# Values estimated by a neural network for materials that may not exist (not calculations)

silver yttrium hafnium selenide (Ag3Y3HfSe8) (#166) by ML-r²SCAN => density of states effective mass of holes 1.12 m_0
scandium niobium carbide (ScNb5C5) (#12) by ML-r²SCAN => lowest bare plasma energy over all polarisations 2.93 eV
Sc-Pd-Cu-Ga compound ScPd4CuGa2 (#123) by ML-r²SCAN => predicted SOC-corrected band gap 0.00 eV
Rh3Pt4Cu2 (C2/m) by ML-r²SCAN => mean atomic volume 14.0 Å3/atom
cubic BaMoO3 (100)/tetragonal MoSi2 (001) interface by ML-r2SCAN+rVV10 => interfacial contact potential -1.45 eV
La8Mn16Al3InSn12 (#115) by ML-r²SCAN => maximum plasma energy ħω_p 1.80 eV
YPd2GaAl (I-4m2) by ML-r²SCAN => λ at the reflectance dip 431 nm
Cu4PS3 (#139) by ML-r2SCAN+rVV10 => minimum reflectance of the dip 16.9 %